- ScRhPtCu (Pmmm), Cu and Pt on each other's sites, charge: 0: ML-r²SCAN energy to exchange two nearby atoms 0.19 eV
- K2Mn3Po4 (Ibam), Po and Mn on each other's sites, charge: 0: ML-r2SCAN+rVV10 energy to exchange two nearby atoms 3.61 eV